{"compound": "intermetallic V3Pt(0001) slab", "space_group": "P-6m2, No. 187", "method": "ML-RPBE", "ΔE_O (RPBE) [eV]": -2.22}
{"compound": "LaNi4B", "space_group": "P6/mmm", "system": "(10-10) surface", "method": "an ML model of the study of adsorption in HSE06+D4 (starting from r2SCAN's structures)", "energy change on fluorine adsorption using the HSE06 hybrid functional with Grimme's D4 dispersion [eV]": -2.34}
{"compound": "Sr7Ga7Ge7C", "space_group": "R-3", "system": "(0001) surface", "method": "an ML model of the study of adsorption in HSE06+D4 (starting from r2SCAN's structures)", "energy change on hydrogen adsorption using the HSE06 hybrid functional with Grimme's D4 dispersion [eV]": -0.62}
{"compound": "HfSn2", "space_group": "P6222", "system": "(11-21) surface", "method": "ML-RPBE", "ΔE_N (RPBE) [eV]": -1.33}
{"compound": "intermetallic Fe2Rh9Ir(113) slab", "space_group": "P4/mmm, No. 123", "method": "an ML model of the study of adsorption in HSE06+D4 (starting from r2SCAN+rVV10's structures)", "energy change on sulfur adsorption using the HSE06 hybrid functional with Grimme's D4 dispersion [eV]": -2.60}
{"compound": "intermetallic Pt2InBi(10-10) slab", "space_group": "P-6m2, No. 187", "method": "ML-r2SCAN", "energy of adsorption of OOH (r²SCAN meta-GGA) [eV]": 3.68}
{"compound": "intermetallic Sc2Ni2Cu(101) slab", "space_group": "Immm, No. 71", "method": "ML-RPBE", "ΔE_H (RPBE) [eV]": -0.59}
{"compound": "Gd4SbTe3(100) slab", "space_group": "I4/mmm, No. 139", "method": "ML-RPBE", "ΔE_H (RPBE) [eV]": 0.19}